# Learned estimates of DFT results for materials that may not exist

formula; symmetry; theory; static dielectric constant
orthorhombic lithium chromium neptunium sulfide LiCrNpS4; No. 74; ML-DFT (r2SCAN); 12.0
orthorhombic lanthanum tin oxide LaSnO3; No. 62; ML-PBEsol+U; 25.8
orthorhombic PbTe2O7; No. 19; ML-r2SCAN+U, with HSE06's ε∞; 19.4
monoclinic Cu2BiSbS4; No. 6; ML-r2SCANh; 28.6